Estimates from a network trained on simulations for real and hypothetical materials:

Q: What does ML-r²SCAN+rVV10 with HSE06 band edges give for the NiTe₂/1L MoSSe (Se side down) junction (remark: this method failed a lab check)?
A: The n-type SBH is 0.96 eV.

Q: What does ML-r²SCAN+rVV10 with HSE06 band edges give for Cmcm TaB(001) on F-43m NbRuSb(110) (remark: this method failed a lab check)?
A: The n-type SBH is 0.44 eV.

Task: estimate the ML-r2SCAN meta-GGA result for ZnGaCu₂AgO₆ (R3̄m, #166).
Answer: orientation-averaged linear expansion coefficient α(300 K) 7.6 10⁻⁶/K

Task: estimate the ML-r²SCAN+rVV10 result for CuFeRh₂O₅ (P6₃/mmc, #194) (at 300 K).
Answer: lattice thermal conductivity without isotope scattering 29.2 W/(m·K)

Q: What does an ML model of the study of a defect (r²SCAN+rVV10, against HSE06's band edges) give for interstitial Zn in Si2Te (Cmcm) (remark: further charges may be stable)?
A: The defect formation energy E_f (E_F at midgap, most favorable chemical potentials) is 2.01 eV.

Q: What does ML-r²SCANh give for ZnFe₂O₄ (Fd3̄m, #227)?
A: The low-frequency dielectric constant is 16.0.

Task: estimate the ML-r²SCAN with HSE06 band edges result for CdTe (001) covered by RuB₂ (remark: this method failed a lab check).
Answer: n-type SBH 0.32 eV

Q: What does ML-r²SCAN on a learned potential's paths give for O migration by the vacancy mechanism in HfTi3O8 (Cm) (charge: -2, path: the easiest)?
A: The migration barrier E_m is 0.69 eV.

Task: estimate the ML-r²SCAN+rVV10 result for amorphous (Ga₂O₃)₀.₃₇₉(SiO₂)₀.₄(ZnO)₀.₂₂₁ (remark: a learned potential made the glass).
Answer: volumetric mass density 4.21 g/cm3

Q: What does ML-HSE06 hybrid DFT give for CuZrO₃ (Cmmm, #65)?
A: The E_form is -2.32 eV/atom.

Q: What does ML-r²SCAN+rVV10 give for amorphous (Ta₂O₅)₀.₃₇₅(In₂O₃)₀.₁₈₈(SnO₂)₀.₂₆₆(ZnO)₀.₁₇₂ (remark: a learned potential made the glass)?
A: The volumetric mass density is 7.38 g/cm3.

Q: What does ML-r²SCAN+rVV10 give for Na₈Zn₂Sb₂Se₃(011̄5) surface (R3̄m, #166)?
A: The specific surface energy is 0.44 J/m^2.

Task: estimate the ML-r²SCAN with HSE06 band edges result for Pt on S's site in Mg5SeS4 (I4/mmm) (remark: further charges may be stable).
Answer: charge-state transition level (0/-1) referenced to the VBM 2.22 eV

Q: What does ML-r²SCAN+rVV10 give for P63/mmc Na3As(0001) on Pnma CaSnO3(010) (remark: this method failed a lab check)?
A: The ideal work of separation is 1.51 J/m^2.

Task: estimate the ML-r2SCAN meta-GGA result for NaAc₂WO₆(213̄1) surface (R3̄, #148).
Answer: ionization energy 2.79 eV

Task: estimate the ML-r2SCAN meta-GGA result for a dilute Ru solute in P (Fm-3m).
Answer: solution energy E_sol (elemental solute reference) -0.42 eV